| crystal | functional | remark | density [g/cm³] |
|---|---|---|---|
| amorphous Sb67Ga9Se19Hf5 | ML-r2SCAN+rVV10 | a learned potential made the glass | 6.08 |
| amorphous Si39Hf36Ta25 oxynitride with 50% N | ML-r2SCAN+rVV10 | a learned potential made the glass | 7.20 |
| amorphous Ga68Ge25Al7 oxide | ML-r2SCAN+rVV10 | a learned potential made the glass | 4.87 |
| amorphous Al36Si32Ge32 oxide | ML-r2SCAN+rVV10 | a learned potential made the glass | 3.04 |